Machine-learning estimates, not calculations

| Crystal | System | Method | Binding energy associated with Fe_Hf(+1) + N_O(+4) → Fe_Hf–N_O(+5) [eV] |
|---|---|---|---|
| monoclinic HfO2 | Fe on the Hf site next to N in place of one O atom | estimated HSE06 | 1.18 |